Estimates, from a fitted model

For each compound: ML-estimated forbidden gap [eV]; ML-estimated mean atomic volume [Å³/atom]; ML-estimated thermal conductivity κ [W/(m K)]; ML-estimated Debye temperature [K]
Pb0.92Ge0.08Se is 0.23 28 1.28 169
Cu3PO5F is 2.83 11.1 3.02 437
LaZnAgTe3 is 1.19 29 0.76 182
Rb0.2Zn0.8Se2 is 1.90 26 0.90 207
Ca3YRhO6 is 2.62 12.7 2.20 494
Ba3Mn0.05Mg0.95Ta2O9 is 3.87 13.7 2.95 420
TbH2BrO5 is 4.70 12.3 1.40 314
BiAsS0.1O3.9 is 3.55 13.7 1.52 295
YbBe6N5 is 2.18 8.2 14.8 835
Ho2Tl3Br9 is 3.73 33 0.441 120
cubic Na2SnCu (#216) is 0.65 23 15.7 243
CaTi4Cu3S12 is 0.35 18.2 1.12 361
Sn0.96Ge0.04Te is 0.23 32 2.33 197
Rb2CdGe3Se8 is 2.24 30 0.60 165
Li5Re0.85Fe0.15N4 is 2.11 10.3 5.2 488
H2C1.7Si0.3O is 5.32 10.8 3.48 304